Learned estimates of DFT results for possibly hypothetical materials (not calculations).

1. In3AlP4 (indium aluminum phosphide) [P-43m], Sn_In defect: ML-HSE06 (remark: further charges may be stable) (0/+1) donor level above the valence band 2.01 eV